Surrogate-model predictions

With ML-predicted r²SCAN+rVV10, we obtain for a film of PtGe2(010) on KHoS2(10-14) (remark: this method failed a lab check: work of separation) a work of separation of 0.76 J/m².

Calculations on a film of ZrSi2(021) on V(100) with ML-predicted r²SCAN+rVV10 yield a work of separation of 4.08 J/m².